Crystal	Functional	Remark	Barrier height ΦBn [eV]
Ti(0001)/single-layer arsenene contact	ML-r²SCAN+rVV10 with HSE06 band edges	this method failed a lab check	1.14